## largely disordered LuPt on top of a-HfSiO₄, interfacial oxygen 2 nm⁻²
ML-r2SCAN results
remark: a learned potential made the glass; this method failed a lab check
effective metal work function: 3.88 eV

## PtOs on top of a-Al₂O₃
ML-r2SCAN results
remark: a learned potential made the glass; this method failed a lab check
effective metal work function: 5.05 eV